Compound  Space group  Case  Method  Remark  Result
CoSc<sub>3</sub>C<sub>2</sub>  P6<sub>3</sub>/mmc  -  ML-r2SCAN  -  plasma frequency 1.71 eV
Sr<sub>3</sub>Si<sub>12</sub>B<sub>2</sub>O<sub>30</sub>  P2<sub>1</sub>/m  -  ML-DD-RSH-CAM with spin-orbit coupling  -  estimated band gap 9.57 eV
Sc<sub>4</sub>SiC<sub>2</sub>S  P-6m2  -  ML-r²SCAN+D4  -  estimated band gap 0.00 eV
non-crystalline Mg–Si–Sc–O–N (19.8 at.% Mg, 17.7 at.% Si, 4.6 at.% Sc, 49.8 at.% O and 8.1 at.% N)  -  -  ML-r2SCAN  a learned potential made the glass  formation energy -2.73 eV/atom
As<sub>2</sub>Te<sub>3</sub>  R-3m  Ni interstitial defect  an ML model of the study of a defect (r²SCAN+rVV10, against HSE06's band edges)  further charges may be stable  defect's formation energy in mid-gap, under the growth that favours it 1.11 eV
HfRh<sub>3</sub> deposited on BeTe(001)  -  -  ML-r²SCAN with HSE06 band edges  this method failed a lab check  electron barrier 1.96 eV
Cu2Zn3S4  C2  -  ML-r²SCAN+rVV10  -  formation energy -0.67 eV/atom
tetragonal V<sub>3</sub>B<sub>2</sub>(110) contact on tetragonal CuAlSe<sub>2</sub>(110)  -  -  ML-r²SCAN+rVV10 with HSE06 band edges  this method failed a lab check  electron barrier 0.78 eV
Sm<sub>3</sub>BO<sub>3</sub>S<sub>3</sub>  P-1  Sm self-interstitial  ML-HSE06  further charges may be stable; 4f levels left out  transition level above valence band (0/-1) 2.62 eV
Ca<sub>3</sub>C<sub>3</sub>Te  Cmcm  -  ML-r2SCAN  without LO-TO splitting  highest zone-center phonon 1677 cm-1
Al<sub>3</sub>Sc(111) on top of polar orthorhombic hafnia-structured HfO<sub>2</sub>(100)  -  -  ML-r²SCAN+rVV10  this method failed a lab check  work of separation 1.43 J/m²
V2BiS3  I4/mmm  -  ML-PBEsol  -  bulk modulus 89 GPa
fcc Ag(100) contact on cubic ZnSe(110)  -  -  ML-r²SCAN+rVV10 with HSE06 band edges  this method failed a lab check  electron barrier 0.96 eV
non-crystalline SiN:H (43 at.% Si, 37 at.% N and 20 at.% H, ρ = 2.763 g/cm³)  -  -  ML-r²SCAN+rVV10  a learned potential made the glass  formation energy -0.61 eV/atom
CdGdS<sub>2</sub>  P2<sub>1</sub>/c  -  ML-r²SCAN and HSE06  -  static dielectric constant 19.3
TaK<sub>3</sub>Te<sub>4</sub>  R3m  K-on-Te antisite defect  ML-HSE06  further charges may be stable  transition level above valence band (0/-1) 1.86 eV